Surrogate-model predictions (not first-principles results)

## AlAs0.5625P0.4375/Al0.75Ga0.25P on GaP(001)
ML-HSE06 + SOC results
remark: this method failed a lab check
hole barrier from AlAs0.5625P0.4375 into Al0.75Ga0.25P: 0.30 eV

## PbTiO3/CaZr0.75Sn0.25O3 heterostructure, strained to BaTiO3 (001)
an ML model of a dielectric-dependent hybrid + SOC results
remark: this method failed a lab check
hole barrier from PbTiO3 into CaZr0.75Sn0.25O3: 1.65 eV

## amorphous Fe44B33P17Sn6
ML-r²SCAN results
remark: a learned potential made the glass
mass density (ρ): 6.22 g/cm3

## Si0.3125Ge0.6875/Al0.6875Ga0.3125As heterostructure, strained to Si0.5Ge0.5 (001)
ML-HSE06 + SOC results
remark: this method failed a lab check
electron barrier from Si0.3125Ge0.6875 into Al0.6875Ga0.3125As: 0.08 eV